# Values estimated by a neural network for known or invented materials (not calculations)

| Compound | Symmetry | Method | Remark | Result |
|---|---|---|---|---|
| NbZn8Mo3 | P3m1 | ML-r2SCAN | - | plasma frequency 2.66 eV |
| strontium aluminum oxide SrAl2O4 | Fd-3m, no. 227 | ML-r2SCAN | - | shear modulus 40.9 GPa |
| Co2Si deposited on SiGe(001) | - | ML-r²SCAN with HSE06 band edges | this method failed a lab check | electron barrier 0.72 eV |
| Sb in Ni at 450 K | - | ML-r2SCAN | - | free energy of segregation to grain boundaries -0.76 eV |
| amorphous Sb26Se55Te12S7 | - | ML-r²SCAN with HSE06's shift | a learned potential made the glass; this method failed a lab check | predicted Tauc gap 1.06 eV |
| amorphous Ta53Hf30Zr9Nb8 oxide | - | ML-r2SCAN | a learned potential made the glass | static dielectric constant 18.9 |
| Ni5Ru intermetallic | Pmmn, no. 59 | ML-r2SCAN | - | predicted band gap 0.00 eV |
| InGeSe3 | P-31m, no. 162 | ML-r²SCAN and r²SCAN+rVV10 | - | electronic permittivity 8.2 |